The (0001) face of rhombohedral Ni$_{17}$Fe$_{15}$ [R$\bar{3}$m] was studied in an ML model of the study of adsorption in HSE06+D4 (starting from r2SCAN's structures), where its E$_{ads}$ of CO (HSE06+D4) equals -1.72 eV.
The (105) face of orthorhombic FeV$_3$ [Immm] was studied in ML-r²SCAN, where its NH$_3$ adsorption energy (r2SCAN) equals -1.13 eV.
Within ML-r²SCAN, the (001) surface of MgCoSn [Amm2] is found to have a CH$_3$ adsorption energy (r2SCAN) of 0.37 eV.
Within an ML model of the study of adsorption in HSE06+D4 (starting from r2SCAN's structures), the (010) face of monoclinic Mn$_2$CrZr$_3$O$_9$ [C2/c] is found to have an E$_{ads}$ of OH (HSE06+D4) of -1.11 eV.
The (11$\bar{2}$0) face of hexagonal Ru$_2$Zr [P6$_3$/mmc] was studied in ML-RPBE, where its E$_{ad}$ of O using RPBE equals -1.92 eV.
The (10$\bar{1}$7) face of rhombohedral CuNi$_2$La [R$\bar{3}$m] was studied in an ML model of the study of adsorption in HSE06+D4 (starting from r2SCAN's structures), where its ΔE$_{ads}$ of H (HSE06-D4) equals -0.93 eV.
Within ML-RPBE, the (110) face of orthorhombic AlNbZr [Amm2] is found to have an E$_{ad}$ of N using RPBE of -2.21 eV.
The (310) surface of Mn2Fe(BO3)3 [C2/c] was studied in an ML model of the study of adsorption in HSE06+D4 (starting from r2SCAN's structures), where its E$_{ads}$ of OH (HSE06+D4) equals 1.08 eV.
The (100) face of monoclinic YSe$_4$ [P2$_1$/c] was studied in ML-RPBE, where its adsorption energy of OH calculated with the RPBE functional equals 0.79 eV.
Within ML-RPBE, the (110) face of tetragonal InSc$_2$YO [P4/mmm] is found to have an E$_{ad}$ of C using RPBE of 1.30 eV.
The (331) face of cubic PdGaZr$_2$ [Fm$\bar{3}$m] was studied in ML-RPBE, where its adsorption energy of CO calculated with the RPBE functional equals -1.99 eV.
Within an ML model of the study of adsorption in HSE06 (starting from r2SCAN's structures), the (11$\bar{2}$0) face of rhombohedral Zr$_4$NdSc$_3$O$_{14}$ [R$\bar{3}$m] is found to have an energy of adsorption of OH from the Heyd–Scuseria–Ernzerhof (HSE06) functional of 0.20 eV.
Within ML-r²SCAN, the (11$\bar{2}$0) face of hexagonal Y$_6$SiSb$_2$ [P$\bar{6}$2m] is found to have a DFT-r2SCAN adsorption energy of atomic sulfur of -3.88 eV.
The (100) face of ullmannite NiSbS was studied in ML-RPBE, where its E$_{ad}$ of Cl using RPBE equals -0.18 eV.
The (001) face of orthorhombic Al$_5$ZnTi$_6$ [Immm] was studied in an ML model of the study of adsorption in HSE06+D4 (starting from r2SCAN's structures), where its ΔE$_{ads}$ of H (HSE06-D4) equals -0.89 eV.
The (110) surface of Sr4Al2Bi3Sb2 [Cmce] was studied in ML-RPBE, where its E$_{ad}$ of H using RPBE equals -0.12 eV.
Within an ML model of the study of adsorption in HSE06+D4 (starting from r2SCAN's structures), the (10$\bar{1}$1) face of rhombohedral Ti$_5$C$_4$N [R$\bar{3}$m] is found to have a ΔE$_{ads}$ of H (HSE06-D4) of -1.20 eV.
Within an ML model of the study of adsorption in HSE06 (starting from r2SCAN's structures), the (100) surface of SrO [Fm-3m] is found to have a F adsorption energy (HSE06) of 1.04 eV.
Within ML-RPBE, the (100) face of tetragonal CrTi$_4$ScS$_4$ [P4$_2$/mmc] is found to have an E$_{ad}$ of N using RPBE of -1.95 eV.
Within ML-BEEF-vdW, on RPBE's structures, the (114) face of orthorhombic Ru$_5$CoSc$_6$ [Immm] is found to have an E$_{ads}$(N) from BEEF-vdW of -1.75 eV.
The (112) face of orthorhombic Ga$_2$CaS$_4$ [Fddd] was studied in an ML model of the study of adsorption in HSE06 (starting from r2SCAN+rVV10's structures), where its energy of adsorption of CO from the Heyd–Scuseria–Ernzerhof (HSE06) functional equals -0.38 eV.
Within ML-RPBE, the (110) surface of Lu6Sc4N3O2 [P42/mnm] is found to have an E$_{ad}$ of Cl using RPBE of -3.03 eV.
a (103)-oriented O₂ZnB₂ surface [I4/mmm, tetragonal] was studied in ML-RPBE, where its adsorption energy of CH$_3$ calculated with the RPBE functional equals 0.67 eV.
Within an ML model of the study of adsorption in HSE06 (starting from r2SCAN's structures), the (210) face of cubic Zn$_8$Ir$_3$Ru [Pm$\bar{3}$m] is found to have a C adsorption energy (HSE06) of 2.55 eV.